Please note that all values here are machine-learned estimates of the indicated method's results, not actual calculations or measurements. Some random noise has been added.

Applied to Nb on Mg's site next to interstitial Sc in MgO (Fm-3m), estimated HSE06 gives the binding energy (positive if they attract) (between neutral defects) as 3.8 eV.
Property: relaxed adhesion energy (work per area to split the interface, minimized over which surface keeps the impurity); system: an overlayer of Pd(111) on Al-terminated γ-LiAlO2-structured LiAlO2(101) with 4.8e14 atoms/cm² of fluorine at the buried interface (remark: not checked against measurements); estimated r2SCAN value: 1.7 J m-2.
Next is a defect pair of Au at the Ti position and Te at the O position in anatase TiO2 (I41/amd), where estimated HSE06 puts the pairing energy (neutral defects, isolated defects minus complex) at 2.4 eV.
For Nb on Si's site next to interstitial Na in diamond cubic Si (Fd-3m), the binding energy (positive if they attract) (between neutral defects) expected from estimated HSE06 is about 1.2 eV.
Question: For the defect in diamond-cubic germanium made by adding one sodium atom in an interstitial position to a vacancy whose nearest neighbours include one B, what is the neutral-interstitial binding energy in estimated HSE06? Answer: about 2.2 eV.
Question: For delafossite-structured PtCoO2(11-20) coated with Pt(001), with carbon at an areal density of 5.8 nm^-2 at the boundary (remark: this method has passed no lab check, and failed one on pairs that react), what is the work of adhesion (energy per area to part the interface into relaxed surfaces, leaving the impurity where the energy is lower) in estimated r2SCAN+rVV10? Answer: 2.3 J m-2.
Method: estimated r2SCAN; property: relaxed separation work (lower of the values for leaving the impurity on the film or on the substrate); structure: the W(110)-on-andalusite-structured Al2SiO5(001) interface carrying hydrogen at a dose of 1.1e15 cm^-2 (remark: not checked against measurements); value: 0.58 J m-2.
Evaluating the binding energy of the complex (neutral defects, energy released on pairing) for the complex formed by a Re atom occupying a Si lattice site and a P atom occupying a Si lattice site (Re_Si–P_Si) in zinc blende GeSi (an ordered alloy) with estimated HSE06 gives about 1.6 eV.
As for a single iron interstitial at the interface of amorphous SiO2 on Si(100) (remark: an idealized interface; a learned potential made the glass), the segregation energy (negative when the best interface site is more stable than a site inside the semiconductor) with estimated r2SCAN comes out at -0.6 eV.
When the (Ba_Si–O_i) defect complex in zinc-blende SiGe (an ordered alloy) is treated with estimated HSE06, the binding energy of the complex (neutral pair from neutral constituents, > 0 is attractive) is 1.42 eV.
Our estimated r2SCAN estimate of the dopant segregation energy for the Cl_i defect placed at the amorphous Tb2O3-on-Si(100) interface (remark: an idealized interface; a learned potential made the glass) is about -7.7 eV.
When the Mo(110)/Fe2P-structured Pd2Si(10-11) boundary decorated with 1.4e15 atoms/cm² of oxygen (remark: not checked against measurements) is treated with estimated r2SCAN, the relaxed separation work (lower of the values for leaving the impurity on the film or on the substrate) is about 0.3 J m-2.
If you need the relaxed work of separation (impurity left on the energetically preferred surface) for the interface between Nb(110) and FeB-structured HfSi(210) containing oxygen at a coverage of 0.79 ML (remark: this method has passed no lab check, and failed one on pairs that react), estimated r2SCAN+rVV10 gives 1.8 J m-2.
The table lists the estimated r2SCAN segregation energy per atom (most stable interface position minus a position inside the semiconductor) for bismuth on a host lattice site at the junction of VN and Si(100) (remark: an idealized interface) as -1.2 eV.
The predicted association energy (neutral defects, energy cost of separating the pair) for the B_i–Mn_Ga complex in gallium monophosphide, using estimated HSE06, is 2.0 eV.
If estimated HSE06 is used for a vacant site bordered by four Mg in substitutional positions in α-germanium after capturing vanadium at an interstitial site, the resulting incremental binding energy (separate cluster and interstitial minus the combined complex, all neutral) is about 2.3 eV.
If you need the film-substrate work of separation (including relaxation, with the impurity remaining on the surface where it is more stable) for Pb(111) on scheelite-structured HfGeO4(112) with manganese at a coverage of 0.62 ML trapped beneath the film (remark: this method failed a lab check: a work of adhesion's change between two substrates), estimated r2SCAN+rVV10 gives 1.5 J m-2.
With exchange and correlation described by estimated HSE06, the binding energy Eb (energy released on pairing) for neutral pair from neutral constituents for C on Ge's site next to interstitial Ag in rutile GeO2 (P42/mnm) is 3.26 eV.
